Predictions of a model fitted to DFT for materials that may not exist (not calculations).

| formula | space group | theory | predicted band-gap energy [eV] |
|---|---|---|---|
| Sc4MgHf | P4/mmm, no. 123 | ML-DFT (r2SCAN) | 0.00 |
| C2H5N3S2 | P21/c, no. 14 | ML-DFT (r2SCAN) | 3.03 |